Please note that all values here are machine-learned estimates of the indicated method's results, not actual calculations or measurements. Some random noise has been added.

Within ML-estimated DFT (r2SCAN), the interface segregation energy (lowest-energy interface site minus semiconductor bulk site) for the carbon-on-Si substitution at the boundary between Si (001) and a film of amorphous SiO2 (remark: an idealized interface; a learned potential made the glass) comes to -1.4 eV.
Modelling gold at an interstitial site at the interface that Si (001) forms with Mo3Ge (remark: an idealized interface) with ML-estimated DFT (r2SCAN), one finds that the interface segregation energy (referenced to the dopant inside the semiconductor, negative if the best interface site attracts it) is -2.36 eV.
For reference, the ML-estimated DFT (r2SCAN) dopant segregation energy (positive if the dopant prefers the semiconductor interior to every interface site) for chlorine at an interstitial site at the interface that Si (111) forms with YB2 (remark: an idealized interface) is -3.8 eV.
ML-estimated DFT (r2SCAN) predicts the bulk-to-interface segregation energy for an extra ruthenium atom between lattice sites at the interface of Si (110) with an overlayer of Mo (remark: an idealized interface) to be -2.7 eV.
We consider cobalt at an interstitial site at the interface of SiGe (001) with an overlayer of Sr5Si3 (remark: an idealized interface), for which the ML-estimated DFT (r2SCAN) segregation energy (energy change on moving the dopant from inside the semiconductor to its most stable interface site) is -0.8 eV.
Next is one fluorine atom in an interstitial position at the Si (001) face beneath a layer of ScRh3 (remark: an idealized interface), where ML-estimated DFT (r2SCAN) puts the interfacial segregation energy at -1.2 eV.
For an interstitial manganese atom at the boundary between Si (111) and a film of ZrW2 (remark: an idealized interface), we find the ML-estimated DFT (r2SCAN) bulk-to-interface segregation energy to be -2.53 eV.
Within ML-estimated DFT (r2SCAN), the best-site segregation energy (interface minus semiconductor interior) for amorphous ErLaO3 on Si (001) with one fluorine atom in an interstitial position at the interface (remark: an idealized interface; a learned potential made the glass) comes to -1.60 eV.
Within the ML-estimated DFT (r2SCAN) approximation, the segregation energy (final minus initial energy as the dopant leaves the semiconductor interior for the best interface site) for one ruthenium atom in an interstitial position at the buried interface of Zr2Si-covered Si (111) (remark: an idealized interface) takes the value -2.02 eV.
Estimated bulk-to-interface segregation energy for a substitutional antimony atom at the plane of contact between Mg and Si (001) (remark: an idealized interface) (ML-estimated DFT (r2SCAN)): -1.10 eV.
In the case of the nitrogen-on-Si substitution at the buried interface of MgIn-covered Si (001) (remark: an idealized interface), the segregation energy (minimum dopant energy over interface sites minus its energy within the semiconductor) from ML-estimated DFT (r2SCAN) is -2.7 eV.
If ML-estimated DFT (r2SCAN) is used for the Mg_Si substitutional defect at the interface that Si (001) forms with YPb2 (remark: an idealized interface), the resulting segregation energy (final minus initial energy as the dopant leaves the semiconductor interior for the best interface site) is -2.4 eV.
For iron at an interstitial site at an interface site in the TiIr (relaxed from COD 1523519)/Si (001) stack (remark: an idealized interface), ML-estimated DFT (r2SCAN) gives the dopant segregation energy (best interface site relative to the semiconductor interior, negative if the interface is preferred) as -2.33 eV.
Next is cobalt at an interstitial site in the interfacial region of amorphous Al0.6Hf0.4O1.7/SiGe (001) (remark: an idealized interface; a learned potential made the glass), where ML-estimated DFT (r2SCAN) puts the segregation energy (energy change on moving the dopant from inside the semiconductor to its most stable interface site) at -0.6 eV.
Within the ML-estimated DFT (r2SCAN) approximation, the interfacial segregation energy for the hafnium interstitial in the interfacial region of NiGe/Si (111) (remark: an idealized interface) takes the value about -2.12 eV.
ML-estimated DFT (r2SCAN) | the P_Si substitutional defect at the interface that SiGe (001) forms with LaSi2 (remark: an idealized interface) | minimum segregation energy (interface minus semiconductor interior, at the most favourable site) | -2.28 eV
The best-site segregation energy that ML-estimated DFT (r2SCAN) assigns to an interface between BeAu and Si (001) containing the antimony-on-Si substitution (remark: an idealized interface) is about -1.71 eV.
